These calculated values have been blurred a little, so none is exact

At the approximate HSE06 level, an interstitial N atom neighboring an interstitial N atom (N(i)–N(i)) in baddeleyite-type HfO2 shows a transition level above valence band (+2/0) of 1.81 eV.
At the approximate HSE06 level, Cl substituting for C neighboring a C interstitial (Cl(C)–C(i)) in 4H-SiC (remark: Cl_C–C_i(+1) has rearranged away from the named sites; Cl_C–C_i(0) has rearranged away from the named sites) shows a transition level above valence band (+1/0) of 2.86 eV.
According to approximate HSE06, a vacancy of Si next to interstitial Li in alpha-quartz SiO2 [P3221] (remark: the host may rearrange around v_Si–Li_i(+1); the host may rearrange around v_Si–Li_i(0)) has a transition level above valence band (+1/0) of 1.46 eV.
At the approximate HSE06 level, C substituting for O neighboring Zr substituting for Al (C(O)–Zr(Al)) in alpha-Al2O3 shows a transition level above valence band (+3/+2) of 2.37 eV.
According to approximate HSE06, Sc substituting for Zr neighboring a missing O atom (Sc(Zr)–v(O)) in m-ZrO2 has a transition level above valence band (0/-1) of 3.97 eV.
At the approximate HSE06 level, In on Ga's site next to P on N's site in wurtzite GaN [P63mc] shows a transition level above valence band (+2/+1) of -0.05 eV.
According to approximate HSE06, an interstitial F atom (F(i)) in c-In2O3 (remark: F_i can rearrange into a lower defect) has a transition level above valence band (0/-1) of 0.76 eV.
According to approximate HSE06, La on Zr's site next to Y on Hf's site in HfZrO4 [Pc] (an ordered alloy) (remark: the host may rearrange around La_Zr–Y_Hf(+2); the host may rearrange around La_Zr–Y_Hf(+1)) has a transition level above valence band (+2/+1) of -0.03 eV.
At the approximate HSE06 level, Ga on Si's site next to interstitial Fe in diamond cubic Si [Fd-3m] shows a transition level above valence band (+1/0) of 0.38 eV.
According to approximate HSE06, a zinc divacancy (v(Zn)–v(Zn)) in wurtzite ZnO (remark: the host may rearrange around v_Zn–v_Zn(-1)) has a transition level above valence band (-1/-3) of 1.31 eV.
According to approximate HSE06, Mg substituting for Si neighboring Mg substituting for Si (Mg(Si)–Mg(Si)) in β-Si3N4 (remark: the host may rearrange around Mg_Si–Mg_Si(0); the host may rearrange around Mg_Si–Mg_Si(-1)) has a transition level above valence band (0/-1) of 1.09 eV.